1. C21H30CuF6As (space group R3): ML-r²SCAN+rVV10 hole mass 13.8 m_e
2. PbNiTeO6 (space group P-31c): ML-r²SCAN+U hole mass 5.2 m_e
3. monoclinic Fe2 Na8 O7 (space group P2_1/c): ML-r²SCAN+U hole mass 22.3 m_e
4. triclinic C10H14Fe2N4O8 (space group P-1): ML-r²SCAN+rVV10 hole mass 15.9 m_e
5. monoclinic MgNO4·H2O (space group P2_1/c): ML-DFT-r2SCAN hole mass 13.4 m_e
6. monoclinic In4 Mg1 P4 S1 (space group Cm), carriers: holes: ML-HSE06 with spin-orbit coupling where it matters, averaged at 300 K, over all directions mean hole mass in HSE06 0.61 mₑ
7. orthorhombic La1 Mn1 O5 Y1 (space group Pbam): ML-r²SCAN+U hole mass 2.94 m_e
8. monoclinic Mg1 Ni2 Te3 (space group Cc): ML-r²SCAN, without spin-orbit coupling, averaged at 300 K, over all directions mean hole mass 0.84 mₑ
9. orthorhombic Bi1 F7 Ga2 O1 (space group Imm2): ML-DFT-r2SCAN hole mass 3.6 m_e
10. trigonal Ba2 Ga1 Li1 O4 (space group P3_221): ML-r²SCAN, without spin-orbit coupling, averaged at 300 K, over all directions mean hole mass 6.6 mₑ
11. triclinic (C4H4N2)(C2I2F4) (space group P-1): ML-r²SCAN+rVV10 hole mass 4.0 m_e
12. rhombohedral Al1 As1 Si1 (space group R3m): ML-DFT-r2SCAN hole mass 0.46 m_e
13. trigonal Au2 Ca4 O9 (space group P-3c1): ML-DFT-r2SCAN hole mass 4.8 m_e
14. rhombohedral Cu3 F12 Rb2 Sn1 (space group R-3m): ML-DFT-r2SCAN hole mass 10.5 m_e
15. monoclinic Ba1 Br9 Cl3 Ga2 Ge2 (space group P2/c): ML-r²SCAN+rVV10 hole mass 2.88 m_e
16. monoclinic Cl1 Ge2 O8 Pr3 (space group C2/c): ML-DFT-r2SCAN hole mass 5.0 m_e
17. hexagonal Mg2 Nb3 O8 (space group P6_3mc): ML-r²SCAN+U hole mass 7.4 m_e
18. orthorhombic F5 O8 Ra2 Si2 Y3 (space group Pba2): ML-DFT-r2SCAN hole mass 8.9 m_e
19. SrAlPO (space group P63mc): ML-r²SCAN, averaged at 300 K, over all directions mean hole mass 0.86 mₑ
20. rhombohedral Fe2 Ga1 Mo1 O6 (space group R3c): ML-r²SCAN+U hole mass 4.5 m_e
21. triclinic Ga2 O11 Ti4 (space group P-1): ML-r²SCAN+U hole mass 5.0 m_e
22. RbCd(OCN)3 (space group Pnma): ML-DFT-r2SCAN hole mass 10.3 m_e
23. triclinic C12H12LiCuN3O7 (space group P-1): ML-r²SCAN+rVV10 hole mass 21.5 m_e
24. tetragonal Ba1 Hg3 S4 (space group P4/mmm): ML-r²SCAN+rVV10 hole mass 0.90 m_e